Estimates for ideal, clean interfaces

Fm-3m Ni(111) on R-3m RbLaS2(10-14)
functional: ML-estimated r2SCAN+rVV10
remark: this method failed a lab check: work of separation
ideal work of separation: 1.27 J m-2

I4/mmm In(101) on Pm-3m FeNi3(111)
functional: ML-estimated r2SCAN+rVV10
ideal work of separation: 2.54 J m-2

Cmcm Nb₂B₃ (111) with a Fm3̄m Co (100) overlayer
functional: ML-estimated r2SCAN+rVV10
ideal work of separation: 4.03 J m-2

R3̄m MoB₂ (101̄4) with a Fm3̄m TaN (100) overlayer
functional: ML-estimated r2SCAN+rVV10
ideal work of separation: 3.22 J m-2

R3̄c GaF₃ (011̄2) with an Im3̄m V (110) overlayer
functional: ML-estimated r2SCAN+rVV10
remark: this method failed a lab check: work of separation
ideal work of separation: 2.14 J m-2

R3̄m RbNdS₂ (101̄1) with a Pnma NiSi (001) overlayer
functional: ML-estimated r2SCAN+rVV10
remark: this method failed a lab check: work of separation
ideal work of separation: 0.85 J m-2

P6̄2m SrP (101̄0) with a R3̄m Ba₃As₂O₈ (011̄2) overlayer
functional: ML-estimated r2SCAN+rVV10
ideal work of separation: 1.2 J m-2

P6₃mc CdSe (101̄0) with a Ccce AuSn₄ (110) overlayer
functional: ML-estimated r2SCAN+rVV10
remark: this method failed a lab check: work of separation
ideal work of separation: 0.58 J m-2

Pm-3m SrMg(110) on Pnma Sb2Se3(100)
functional: ML-estimated r2SCAN+rVV10
remark: this method failed a lab check: work of separation
ideal work of separation: 1.69 J m-2

Fm3̄m LiBr (110) with a Pm3̄m CuAu₃ (111) overlayer
functional: ML-estimated r2SCAN+rVV10
remark: this method failed a lab check: work of separation
ideal work of separation: 0.43 J m-2

P6₃/mcm Ti₅Si₃ (101̄0) with a Pm3̄m SrMg (111) overlayer
functional: ML-estimated r2SCAN+rVV10
ideal work of separation: 2 J m-2

P6̄m2 GaSe (0001) with a Fm3̄m SrCl₂ (111) overlayer
functional: ML-estimated r2SCAN+rVV10
ideal work of separation: 0.18 J m-2

P212121 As2O5(100) on I4/mcm RbN3(001)
functional: ML-estimated r2SCAN+rVV10
ideal work of separation: 1 J m-2

F4̄3m LuNiSb (100) with a P4₂/mnm RuO₂ (110) overlayer
functional: ML-estimated r2SCAN+rVV10
remark: this method failed a lab check: work of separation
ideal work of separation: 2.91 J m-2

Ni(001) on OsO2(101) (rutile structure)
functional: ML-estimated r2SCAN+rVV10
remark: this method has passed no lab check, and failed one on pairs that react
ideal work of separation: 3.11 J m-2

Pnnm PtGe₂ (010) with a P6̄m2 WC (112̄0) overlayer
functional: ML-estimated r2SCAN+rVV10
ideal work of separation: 2.98 J m-2

P6₃mc CuI (101̄0) with a Fm3̄m Fe₃Al (100) overlayer
functional: ML-estimated r2SCAN+rVV10
remark: this method failed a lab check: work of separation
ideal work of separation: 1.91 J m-2

I4/mmm TiGa₃ (112) with a Pmmn CuTe (001) overlayer
functional: ML-estimated r2SCAN+rVV10
ideal work of separation: 0.74 J m-2

C2/c ZnSiO₃ (100) with a Cmc2₁ Al₄CO₄ (110) overlayer
functional: ML-estimated r2SCAN+rVV10
ideal work of separation: 2.04 J m-2

C2/c ZnSiO₃ (100) with a P6̄m2 ZrTe (101̄1) overlayer
functional: ML-estimated r2SCAN+rVV10
remark: this method failed a lab check: work of separation
ideal work of separation: 1.84 J m-2

Pnma LaRhO₃ (100) with a Pm3̄m Cu₃Au (100) overlayer
functional: ML-estimated r2SCAN+rVV10
remark: this method failed a lab check: work of separation
ideal work of separation: 2.5 J m-2

R3̄m RbHoSe₂ (112̄0) with a Fm3̄m NdS (100) overlayer
functional: ML-estimated r2SCAN+rVV10
remark: this method failed a lab check: work of separation
ideal work of separation: 0.76 J m-2

TiAl (101) deposited on Li₂O (111)
functional: ML-estimated r2SCAN+rVV10
remark: this method failed a lab check: a work of adhesion's change between two substrates
ideal work of separation: 0.81 J m-2

R3̄m NaYS₂ (0001) with an I4/mmm VNi₃ (101) overlayer
functional: ML-estimated r2SCAN+rVV10
remark: this method failed a lab check: work of separation
ideal work of separation: 0.78 J m-2

Fd3̄m Ge (110) with a Pm3̄m MgPd (111) overlayer
functional: ML-estimated r2SCAN+rVV10
remark: this method failed a lab check: work of separation
ideal work of separation: 2.29 J m-2

Fm3̄m KF (100) with a Pm3̄m SrTl (110) overlayer
functional: ML-estimated r2SCAN+rVV10
remark: this method failed a lab check: work of separation
ideal work of separation: 0.42 J m-2

CuPd (110) deposited on SrHfO₃ (001)
functional: ML-estimated r2SCAN+rVV10
remark: this method failed a lab check: a work of adhesion's change between two substrates
ideal work of separation: 1.31 J m-2

R3̄m Cs₂O (101̄4) with an Im3̄m Mo (110) overlayer
functional: ML-estimated r2SCAN+rVV10
remark: this method failed a lab check: work of separation
ideal work of separation: 0.61 J m-2

P6₃/mmc Re (101̄0) with a Fm3̄m Pd (100) overlayer
functional: ML-estimated r2SCAN+rVV10
ideal work of separation: 5.11 J m-2

Pnma InSbS₃ (001) with a P6₃22 Ni₃N (112̄1) overlayer
functional: ML-estimated r2SCAN+rVV10
remark: this method failed a lab check: work of separation
ideal work of separation: 1.6 J m-2

P6₃/mmc C (0001) with a Pm3̄m FeNi₃ (111) overlayer
functional: ML-estimated r2SCAN+rVV10
ideal work of separation: 0.55 J m-2

P4₁32 Ta₃Al₂C (110) with a Pbcn V₂C (110) overlayer
functional: ML-estimated r2SCAN+rVV10
ideal work of separation: 5.19 J m-2